* InAs/In0.125Al0.75Ga0.125As0.1875Sb0.8125 on Al0.625Ga0.375Sb(001): ML-HSE06 + spin-orbit coupling (remark: this method failed a lab check) valence band discontinuity ΔE$_{v}$ (positive if higher in InAs) -0.19 eV
* PbV4Se8 (space group C2/m): ML-HSE06 estimated VBM–CBM gap 0.30 eV
* lithium indium nitride Li$_{6}$InN$_{3}$ (space group Cc), lithium vacancy diffusion, ion charge: 3, path: the easiest: ML-r2SCAN on a learned potential's paths migration barrier 0.46 eV
* SiS$_{2}$ (silicon disulfide) (space group P2$_{1}$/c), silicon vacancy defect (VSi), under the most favorable growth conditions for the defect: ML-r2SCAN+rVV10 with HSE06 band edges (remark: further charges may be stable) energy of defect formation with the Fermi level at the gap centre 2.15 eV
* HfAlSbP(10-14) (space group R3m): ML-RPBE N adsorption energy (RPBE) -0.46 eV
* YSi$_{2}$Ge$_{2}$ (space group P-3m1): ML-r²SCAN plasma frequency ω$_{p}$ 4.56 eV
* Ag2FeGeSe4 (space group I-42m), (101) surface, from the bulk band edges: ML-HSE06 E$_{vac}$ − E$_{VBM}$ 6.07 eV
* V4Sn2CN (space group P-3m1), (0001) surface: ML-r²SCAN surface energy γ 1.27 J/m2